Learned estimates of DFT results for materials that may not exist (not calculations).

Q: What does ML-r2SCAN+rVV10 give for amorphous Zn79Ge13Hf8 oxide (remark: a learned potential made the glass)?
A: The E_form is -1.83 eV atom⁻¹.